Neural-network predictions for possibly hypothetical materials (not simulated directly)

formula	space group	method	largest thickness-shear coupling k² [%]
BeMgSe$_2$	P2$_1$2$_1$2$_1$	ML-r2SCAN+rVV10 and r2SCAN	0.5